# ML estimates for possibly hypothetical materials (not first-principles results)

* Ir(111)/B-terminated Ta₂B(001): ML-r²SCAN+rVV10 (remark: this method failed a lab check) interfacial work of separation 5.40 J/m2
* Al(111)/Ti-terminated Ti₅Si₃(101̄1): ML-r²SCAN+rVV10 (remark: this method failed a lab check) interfacial work of separation 2.90 J/m2
* Ag(111)/Ta₂Si(112): ML-r²SCAN+rVV10 (remark: this method failed a lab check) interfacial work of separation 2.58 J/m2
* Pb(111) on Ti-ended Ti2SC(0001) (211 MAX structure): ML-r²SCAN+rVV10 (remark: this method failed a lab check) interfacial work of separation 2.77 J/m2
* Al3Sc(111) on WB(112) (α-MoB structure): ML-r²SCAN+rVV10 (remark: this method failed a lab check) interfacial work of separation 3.13 J/m2
* Ni(111)/BiOCl(001): ML-r²SCAN+rVV10 (remark: this method failed a lab check) interfacial work of separation 0.52 J/m2
* CuAu(101) on NbN(110) (rock salt structure): ML-r²SCAN+rVV10 (remark: this method failed a lab check) interfacial work of separation 2.63 J/m2
* CuZn(110)/TiSi-terminated Ti₅Si₃(101̄1): ML-r²SCAN+rVV10 (remark: this method failed a lab check) interfacial work of separation 2.95 J/m2
* CuPd(110)/HfC(001): ML-r²SCAN+rVV10 (remark: this method failed a lab check) interfacial work of separation 2.85 J/m2
* Cd(0001) on ZrO2(210) (polar orthorhombic hafnia structure): ML-r²SCAN+rVV10 (remark: this method failed a lab check) interfacial work of separation 0.70 J/m2
* Cu₃Au(111)/RuO₂(100): ML-r²SCAN+rVV10 (remark: this method failed a lab check) interfacial work of separation 1.68 J/m2
* Ni(111)/Ti₂N(101): ML-r²SCAN+rVV10 (remark: this method failed a lab check) interfacial work of separation 3.63 J/m2